Surrogate-model predictions for real and hypothetical materials (not first-principles results)

Ba2V2Te2O11 (P21/m) by ML-DFT-HSE06 -> estimated band gap 4.46 eV
Hg3Se2Cl2 (C2/m) by ML-DFT-HSE06 -> estimated band gap 2.46 eV
Lu2SeS2 (Pbcn) by ML-GW (G0W0@r²SCAN) -> estimated band gap 3.51 eV
MgWMo$_{2}$N$_{6}$ (magnesium tungsten molybdenum nitride) (#160) by ML-evGW0 -> estimated band gap 1.41 eV
FrBi$_{2}$F$_{7}$ (francium bismuth fluoride) (#65) by ML-GW (G0W0@r²SCAN) -> estimated band gap 6.02 eV
RbAgCoCl$_{4}$ (rubidium silver cobalt chloride) (#11) by ML-DFT-HSE06 -> estimated band gap 4.13 eV
HgCd$_{2}$S$_{3}$ (mercury cadmium sulfide) (#36) by ML-DFT-HSE06 -> estimated band gap 1.62 eV
Au$_{3}$ZrS$_{6}$ (gold zirconium sulfide) (#146) by ML-DFT-HSE06 -> estimated band gap 0.00 eV
Au2 Si1 Te1 (#166) by ML-DFT-HSE06 -> estimated band gap 0.00 eV
Y-Nb-Ti compound Y$_{2}$Nb$_{3}$Ti$_{4}$ (#62) by ML-DFT-HSE06 -> estimated band gap 0.00 eV
Pb2Sb3O9Br (P-3) by ML-DFT-HSE06 -> estimated band gap 2.97 eV
YLuO$_{3}$ (yttrium lutetium oxide) (#73) by ML-DFT-HSE06 -> estimated band gap 5.48 eV
LuAuO$_{2}$ (lutetium gold oxide) (#166) by ML-DD-r²SCANH with spin-orbit coupling -> estimated band gap 3.81 eV
Al4 As2 Se3 (#9) by ML-DFT-HSE06 -> estimated band gap 2.41 eV
Sr$_{3}$Sm$_{4}$O$_{9}$ (strontium samarium oxide) (#155) by ML-DFT-HSE06 (remark: 4f levels left out) -> estimated band gap 4.80 eV
CaRuF$_{6}$ (calcium ruthenium fluoride) (#148) by ML-DFT-HSE06 -> estimated band gap 2.45 eV